Estimates, from a fitted model

# ML-estimated incompressibility [GPa]
YPTe, 63
Cs2SeBr6 (cesium hexabromoselenate(IV)), 14.1
TmAsTe, 77
Ge2SiO4, 43.1
YP0.25N0.75, 138
K0.7Na0.3InSi2O6, 90
Mn2Fe0.1Ag1.9O7, 42.0
LiSmGe, 64